{"compound": "Y3NaGeS7", "space_group": "P6_3", "method": "ML-DFT (r2SCAN)", "hole polaron coupling constant (Froehlich alpha)": 2.07}
{"compound": "Hf6AuPt2", "space_group": "P-62m", "method": "ML-DFT (r2SCAN)", "estimated Eg^SOC [eV]": 0.00}
{"compound": "Cu(IO3)(OH)", "space_group": "Pnma", "method": "ML-r²SCAN+rVV10", "fractional change in magnetic moment per fractional change in volume": 0.03}
{"compound": "Ga2Ag4Y", "space_group": "I4/mmm", "method": "ML-DFT (r2SCAN)", "A^U": 1.18}
{"compound": "Cr3AlZn2Te8", "space_group": "P2_1/m", "method": "ML-r²SCAN+rVV10", "C12 [GPa]": 35}
{"compound": "Fm-3m NaCl(100) on Cmcm YGe(001)", "method": "ML-r²SCAN+rVV10", "minimum distance across the interface d_min [Å]": 2.84}
{"compound": "Ir(001) on top of TaC(001)", "method": "ML-r²SCAN+rVV10", "remark": "this method failed a lab check", "min(W_sep, 2γ_metal) [J m-2]": 4.17}
{"compound": "Sr2Mo2SeSO12", "space_group": "P-1", "method": "ML-DFT (r2SCAN)", "energy difference from the first conduction band to the next with the same spin [eV]": 0.03}
{"compound": "ZrNi(PO4)2", "space_group": "P1", "method": "ML-r²SCAN+U", "energy difference from the first conduction band to the next with the same spin [eV]": 0.06}
{"compound": "VNb3Ta4Ge8Se8", "space_group": "P2_1", "method": "ML-DFT (r2SCAN)", "reflectivity at 450 nm [%]": 45.7}
{"compound": "Sn2Cu2C7", "space_group": "Fdd2", "method": "ML-r²SCAN+U", "ΔE to next VB (same spin) [eV]": 0.013}
{"compound": "Zn2NiTi3", "space_group": "P-3m1", "method": "ML-r²SCAN+rVV10", "mass per unit volume [g/cm³]": 6.36}